CrSn3O9 [C2/c]; ML-DFT-HSE06; electronic part of the relative permittivity (εel): 4.56
Ac2Cd3InS4N3 [C2/c, monoclinic]; ML-DFT-r2SCAN; electronic part of the relative permittivity (εel): 6.50
Sc2CaF8 [P21/c, monoclinic]; ML-DFT-r2SCAN; optical dielectric constant calculated with r2SCAN: 2.37
Sr2InNbO6 [P21/c, monoclinic]; ML-DFT-HSE06; electronic part of the relative permittivity (εel): 4.07
CsVMoF6 [C2/c, monoclinic]; ML-DFT-HSE06; electronic part of the relative permittivity (εel): 2.23
CaSmMgNbO6 [Pc]; ML-DFT-r2SCAN; electronic part of the relative permittivity (εel): 4.26
TmLiSe2 [P212121, orthorhombic]; ML-DFT-HSE06; electronic part of the relative permittivity (εel): 5.86
Sr8Sb4H2O [C2221, orthorhombic]; ML-DFT-HSE06; electronic part of the relative permittivity (εel): 7.14